These calculated values have been blurred a little, so none is exact

beta-SiC, vacancy-B pair (V_Si–B_Si)
functional: approximate HSE06
remark: B_Si–v_Si(0) can rearrange into a lower defect; B_Si–v_Si can rearrange into a lower defect; v_Si can rearrange into a lower defect
binding energy (positive if they attract) (between neutral defects): 0.89 eV

hcp Ti, B interstitial migration
functional: approximate r2SCAN
migration barrier (within the (0 0 1) plane): 1.26 eV

monoclinic ZrO2, Ti-C pair (Ti_Zr–C_O)
functional: approximate HSE06
binding energy (positive if they attract) (C_O(+2) + Ti_Zr(0) → C_O–Ti_Zr(+2)): 1.65 eV

beta-Si3N4, Si-Si pair (Si_N–Si_N)
functional: approximate HSE06
remark: Si_N–Si_N(-4) may not be converged; some electrons of Si_N–Si_N(-4) may be the host's own
transition level above valence band (-2/-4): 5.74 eV

MoS2 in P63/mmc, K migration by the interstitial mechanism, bulk 2H, charge +1
functional: approximate r2SCAN
remark: r2SCAN's barrier changed by -0.35 eV from the smaller supercell to the larger, so it may not be converged in the cell's size
migration barrier (within the (0 0 1) plane): 1.62 eV

quartz-type GeO2, Y-Si pair (Y_Ge–Si_Ge)
functional: approximate HSE06
remark: Si_Ge–Y_Ge can rearrange into a lower defect; Y_Ge can rearrange into a lower defect
binding energy (positive if they attract) (Si_Ge(0) + Y_Ge(-1) → Si_Ge–Y_Ge(-1)): -0.41 eV

baddeleyite-type HfO2, Y-F pair (Y_Hf–F_O)
functional: approximate HSE06
remark: at or just beyond a band edge in HSE06
transition level above valence band (-1/-2): 5.83 eV

Si in Fd-3m, Au migration by the interstitial mechanism, diamond-cubic, charge +1
functional: approximate r2SCAN
migration barrier (in all three dimensions): 0.03 eV

hafnon (HfSiO4), H-Al pair (H_i–Al_Si)
functional: approximate HSE06
transition level below conduction band (+1/0): 7.06 eV

alpha-Al2O3 in R-3c, Hf-Cl pair (Hf_Al–Cl_O)
functional: approximate HSE06
remark: the host may rearrange around Cl_O–Hf_Al(-3); some electrons of Cl_O–Hf_Al(-3) may be the host's own; a lower state of Cl_O–Hf_Al(-3) may be missing; the host may rearrange around Cl_O(-1); some electrons of Hf_Al(-2) may be the host's own
binding energy (positive if they attract) (Cl_O(-1) + Hf_Al(-2) → Cl_O–Hf_Al(-3)): 1.99 eV

ordered Hf0.5Zr0.5O2 in Pc, Ta-Al pair (Ta_Hf–Al_Zr), an ordered alloy
functional: approximate HSE06
remark: some electrons of Al_Zr–Ta_Hf(-3) may be the host's own; some electrons of Al_Zr–Ta_Hf(-4) may be the host's own
transition level below conduction band (-3/-4): 0.02 eV

quartz (SiO2) in P3221, Li-Zr pair (Li_i–Zr_Si)
functional: approximate HSE06
transition level above valence band (+1/0): 5.61 eV